These notes report only estimates from a machine-learned model of what the named methods would give, not calculations or measurements. Some random noise has been added.

Our surrogate HSE06 estimate of the binding energy (positive if they attract) (between neutral defects) for the platinum-yttrium pair (PtSi–YSi) in Si-I is 1.9 eV.
The binding energy Eb (neutral pair from neutral constituents, positive if bound) obtained with surrogate HSE06 for a pair made of an interstitial Ag atom and Sb replacing Ge in zinc-blende Si0.5Ge0.5 (ordered arrangement of the alloy atoms) is about 0.1 eV.
Going by surrogate HSE06, the pair binding energy for neutral pair from neutral constituents (positive means attraction) for a defect pair of zirconium at an interstitial site and ruthenium at an interstitial site in zinc-blende SiGe (F-43m, ordered alloy) should be 1.3 eV.
For a nearest-neighbor Au_Si–Fe_Si pair in zinc blende SiGe (ordered alloy phase), the binding energy (positive if they attract) (between neutral defects) at the surrogate HSE06 level of theory is 0.2 eV.
When a nearest-neighbor Zn_Si–Ag_Ge pair in zinc-blende SiGe (an ordered alloy) is treated with surrogate HSE06, the pair binding energy (energy cost of separating the pair) for neutral defects is 0.7 eV.
[surrogate HSE06] The complex binding energy (> 0 is attractive) for neutral defects for Na on Si's site next to interstitial Ta in zinc-blende SiGe (F-43m, an ordered alloy) is 2.5 eV.
The surrogate HSE06 result for the incremental binding energy (separate cluster and interstitial minus the combined complex, all neutral) of chromium at an interstitial site held at a vacant site bordered by one N in substitutional positions in diamond cubic silicon (Fd-3m, No. 227) is 2.80 eV.
Turning to the dopant-decorated vacancy AsC3V in diamond-cubic Ge (Fd-3m) (remark: all defects neutral), the surrogate HSE06 total vacancy-dopant binding energy amounts to 2.5 eV.
For oxygen at an interstitial site attached to the vacancy-dopant cluster N4V in Si (silicon), the neutral-interstitial binding energy at the surrogate HSE06 level of theory is -1.3 eV.
Within surrogate HSE06, the cumulative binding energy for the vacancy-dopant cluster Ga2Zn2V in Ge (remark: all defects neutral) comes to 3.2 eV.
For the Sr(Ge)-Bi(Si) complex in zinc-blende Si₀.₅Ge₀.₅ (ordered alloy structure), we find the surrogate HSE06 Eb (energy cost of separating the pair) for neutral defects to be 1.89 eV.
